Estimated by a model fitted to DFT

{"compound": "wurtzite gallium nitride", "system": "Cr-F pair (Cr_{i}–F_{N})", "method": "ML-HSE06 hybrid DFT", "remark": "shallow levels aren't counted", "(+1/0) thermodynamic transition level above the valence band edge [eV]": 2.63}